Wherever a method is named below, the value is a machine-learned estimate of what it would give, not a calculation or measurement. Some random noise has been added.

Estimated pair dissociation energy (energy needed to split the neutral pair into isolated neutral defects) for the V_O defect and the Br_O substitutional defect in adjacent positions in the wurtzite BeO lattice (ML-estimated HSE06): -0.5 eV.
Checked the ML-estimated HSE06 neutral binding energy (referenced to the two isolated neutral defects, positive if pairing is favoured) for Mo at a site normally held by Zn immediately neighbouring H at an interstitial site in ZnTe (F-43m) and got 1.69 eV.
Entry for the nearest-neighbour pair of a single Na atom replacing Sr and As substituting for Ti in SrTiO3: ML-estimated HSE06 binding energy (neutral pair relative to its separate neutral parts, positive if bound) = 3.2 eV.
The short answer is that the ML-estimated HSE06 pair binding energy (neutral charge states, negative if unbound) for a defect pair in bulk 2H-WS2 with Zn occupying one W site next to a single Au interstitial is 1.2 eV.
In this work, the binding energy (separated minus paired, all defects neutral) for the defect formed when a vacancy on the P sublattice captures the Mn_i defect in zinc-blende InP at the ML-estimated HSE06 level is 2.2 eV.
ML-estimated HSE06 puts the defect-pair binding energy (all species neutral, positive for attraction) for the nearest-neighbour configuration of the Hf-on-Ce substitution and Sb on the O sublattice in fluorite CeO2 at 3.1 eV.
At the ML-estimated HSE06 level, the binding energy (neutral pair relative to its separate neutral parts, positive if bound) for the nearest-neighbour pair of Ba substituting for Mo and the Pt_Mo substitutional defect in monolayer MoS2 is 2.13 eV.
According to ML-estimated HSE06, the pair dissociation energy (energy needed to split the neutral pair into isolated neutral defects) for the 1NN complex of Al substituting for Si with an interstitial S atom in Si2N2O equals about 2.5 eV.
Evaluating the binding energy (neutral pair relative to its separate neutral parts, positive if bound) for an extra Cu atom between lattice sites and substitutional Si on the O site on neighbouring sites in α-Al2O3 with ML-estimated HSE06 gives 4.7 eV.
Method: ML-estimated HSE06; property: neutral complex binding energy; structure: the 1NN complex of one S atom in place of a host Se atom with the Pd interstitial in ZnSe; value: 0.81 eV.
The ML-estimated HSE06 pair binding strength (energy by which the neutral pair lies below its separate neutral constituents) for a single Ca vacancy and a single Ag atom replacing Ca on neighbouring sites in fluorite CaF2 is 0.71 eV.
